| Crystal | Space group | System | Theory | Remark | Result |
|---|---|---|---|---|---|
| AsNF2 | Cmc21 | F vacancy (V_F) | ML-DD-RSH-CAM | further charges may be stable | (+1/0) CTL above the VBM 3.88 eV |
| hexagonal BaAgP (0001)/cubic GaAs (111)B heterojunction | - | - | ML-r2SCAN+rVV10 with HSE06 band edges | - | barrier height for holes going from the film to the substrate 0.17 eV |
| Fd-3m TiW(110) [bcc (110)] on F-43m CuI(110) | - | - | ML-r2SCAN+rVV10 with HSE06 band edges | this method failed a lab check | n-type SBH 1.13 eV |
| EuInGe | P4/nmm | - | ML-DFT (r2SCAN) | - | predicted band gap 0.00 eV |
| cesium mercury sulfide (Cs2HgS2) | Pbam | - | ML-r2SCAN+rVV10 | - | bulk modulus B_0 16.5 GPa |
| amorphous In61Sn24Si15 oxide | - | - | ML-DFT (r2SCAN) | a learned potential made the glass | static k value 14.0 |
| hafnium molybdenum nitride (Hf5Mo3N2) | C2/m | - | ML-DFT (r2SCAN) | - | bulk modulus B_0 198 GPa |
| a-Ta32.9Lu1.4O28.2N37.4 | - | - | ML-r2SCAN+rVV10 | a learned potential made the glass | mass density 9.17 g/cm3 |
| amorphous Ag47Ti31Al22 oxide | - | - | ML-DFT (r2SCAN) | a learned potential made the glass | static k value 17.6 |
| GeN2S2O8F6 | P21/c | - | ML-DFT (r2SCAN) | - | predicted band gap 2.78 eV |
| trigonal TiSe2 (0001)/pyroxene-type BiGaO3 (010) | - | - | ML-r2SCAN+rVV10 with HSE06 band edges | this method failed a lab check | n-type SBH 2.36 eV |
| film of orthorhombic BiTaO4 (010) on tetragonal PdS (101), fit 2 | - | - | ML-r2SCAN+rVV10 | this method failed a lab check | ideal work of separation (W_sep) 0.67 J/m² |